Q: What does ML-r²SCAN give for amorphous Si48Ti38La14 oxide (remark: a learned potential made the glass)?
A: The predicted gap with tail states is 3.22 eV.

Task: estimate the ML-r2SCAN+D3 result for a-Ge-Se-Si-Te (31 at.% Se, 15 at.% Si and 12 at.% Te, balance Ge) (remark: a learned potential made the glass).
Answer: predicted gap without tail states 1.29 eV

Task: estimate the ML-HSE result for a-Mg-Si-Ti-O (cation ratio Mg:Si:Ti = 38:32:30) (remark: a learned potential made the glass).
Answer: predicted gap with tail states 4.46 eV

Task: estimate the ML-HSE result for a-La₂₀Si₁₆Ti₄O₄₀.₂N₁₉.₈ (remark: a learned potential made the glass).
Answer: predicted gap with tail states 3.72 eV